Q: What does ML-HSE06 give for BaZnSnSe4 in #43?
A: The predicted band gap is 2.70 eV.

Task: estimate the ML model of a dielectric-dependent hybrid with spin–orbit coupling result for the Na0.5K0.5TaO3/SrZrO3 heterojunction on a (001) AgNbO3 substrate (remark: this method failed a lab check).
Answer: valence-band edge of the first layer above that of the second layer 0.17 eV

Task: estimate the ML-r²SCAN result for a BaBe2(PO4)2(0001) slab in #166.
Answer: ionization energy 5.05 eV

Q: What does ML-r²SCAN give for the Ru(Na) alloy at 550 K?
A: The grain boundary segregation free energy is -0.95 eV.

Q: What does ML-r²SCAN+U give for U3GeTe3SeO16 in P21/m?
A: The ΔH_f is -2.21 eV/atom.

Task: estimate the ML-r²SCAN+rVV10 result for a BaCu2S2 (001) (Pnma)/BaSi2O5 (100) (Pnma) junction (remark: this method failed a lab check).
Answer: ideal work of separation (W_sep) 0.72 J m⁻²

Task: estimate the ML-r²SCAN+rVV10 result for CsBa2US5 in #71.
Answer: predicted band gap 1.24 eV

Task: estimate the ML-r²SCAN with HSE06's shift result for amorphous Sr34Sb14S34Se18 (remark: a learned potential made the glass; this method failed a lab check).
Answer: predicted Tauc-plot optical bandgap 2.11 eV

Q: What does ML-r²SCAN give for Pd2HfAl in P63/mmc?
A: The predicted band gap is 0.00 eV.

Task: estimate the ML-r²SCAN+rVV10 result for a WC (11-20) (P-6m2)/TiC (100) (Fm-3m) junction (remark: this method failed a lab check).
Answer: ideal work of separation (W_sep) 3.91 J m⁻²

Q: What does ML-r²SCAN give for a La3Se4(110) slab in #220?
A: The electron work function is 2.93 eV.

Task: estimate the ML-r²SCAN result for amorphous Si54Ti29Au17 oxynitride with 43% N (remark: a learned potential made the glass).
Answer: zero-frequency dielectric constant 13.2

Task: estimate the ML-r²SCAN+rVV10 result for Ti(0001) on HfSiO4(101) (zircon structure) (remark: this method failed a lab check).
Answer: separation work 2.33 J m⁻²

Q: What does ML-r²SCAN give for Y2C on Si(001), with segregated Zr?
A: The interfacial energy per unit area (γ_int) is -0.44 J m⁻².

Q: What does ML-r²SCAN, quasi-harmonic to first order give for LaPd12 in #139?
A: The r2SCAN-calculated average linear thermal expansivity at room temperature is 11.8 ppm/°C.

Task: estimate the ML-r²SCAN result for a Ti6CoS2(10-12) slab in #189.
Answer: electron work function 3.59 eV

Q: What does ML-r²SCAN+rVV10 give for a Hf (0001) (P63/mmc)/PtCoO2 (0001) (R-3m) junction, fit 2 (remark: this method failed a lab check)?
A: The ideal work of separation (W_sep) is 6.96 J m⁻².

Q: What does ML-HSE06 give for NdFeO4 in #15 (remark: 4f levels left out)?
A: The predicted band gap is 2.06 eV.

Q: What does ML-r²SCAN+U and HSE06 give for ZrTc3O9 in Cc?
A: The ε_s is 23.9.

Task: estimate the ML-r²SCAN result for HfAl3 on a Si (110) substrate, with Ga segregation.
Answer: interfacial energy per unit area (γ_int) 1.07 J m⁻²

Task: estimate the ML-r²SCAN+rVV10 with HSE06 band edges result for a film of Rh (110) (Fm-3m) on AgInS2 (101) (I-42d) (remark: this method failed a lab check).
Answer: Schottky barrier Φ_n 0.34 eV

Q: What does ML-r²SCAN give for amorphous Fe30P14Co35Si21 (remark: a learned potential made the glass)?
A: The ΔE_f is -0.20 eV/atom.

Task: estimate the ML model of the study of adsorption in HSE06+D4 (starting from r²SCAN's structures) result for a NiW3Si4(110) slab in #6.
Answer: ΔE_F* (HSE06+D4) -1.29 eV

Task: estimate the ML-r²SCAN with HSE06 band edges result for a native sulfur interstitial (S_{i}) in LiInS2 in #122 (defect formation energy minimized over growth conditions) (remark: further charges may be stable).
Answer: defect formation energy E^f for a mid-gap Fermi level 1.42 eV

Q: What does ML-r²SCAN give for Hg in an hcp Co matrix (T = 550 K)?
A: The grain boundary segregation free energy is -0.64 eV.

Task: estimate the ML-r²SCAN+rVV10 result for Rb2K2OBr2 in #139.
Answer: hole eff. mass 1.66 m₀

Q: What does ML-r²SCAN+rVV10 with HSE06 band edges give for a film of Na (110) on zircon-structured YVO4 (110)?
A: The Schottky barrier Φ_n is 0.13 eV.

Q: What does ML-r²SCAN+rVV10 give for a NiSi2 (111) contact to 1L-SnSe2?
A: The W_ad (unrelaxed) is 0.91 J m⁻².

Task: estimate the ML-r²SCAN+rVV10 with HSE06 band edges result for a film of Ni (111) on X1 oxyorthosilicate-structured La2SiO5 (100).
Answer: Schottky barrier Φ_n 2.82 eV

Task: estimate the ML-DD-RSH-CAM result for Zn on Ti's site in Ti3O3N2 in Cmcm (remark: further charges may be stable).
Answer: trap level E_t − E_v (-1/0) 0.84 eV

Task: estimate the ML model of a dielectric-dependent hybrid with spin–orbit coupling result for the SrHfO3/Pb0.5Ba0.5SnO3 heterojunction on a (001) BiInO3 substrate (remark: this method failed a lab check).
Answer: valence-band edge of the first layer above that of the second layer -0.40 eV

Q: What does an ML model of the study of a defect (r²SCAN, against HSE06's band edges) give for germanium-site iridium (Ir_{Ge}) in Y2Ge2O7 in #227 (remark: further charges may be stable)?
A: The mid-gap defect formation energy in the most favourable chemical-potential limit is 0.51 eV.